Values estimated by a neural network for real and hypothetical materials (not simulated directly).

Calculations on Ta2FeRhMn2Zn2 (C2/m) with ML-r2SCAN yield a minimum unscreened plasma frequency of 1.73 eV.
Calculations on AlPdHf (P63/mmc, No. 194) with ML-r2SCAN yield a minimum unscreened plasma frequency of 4.09 eV.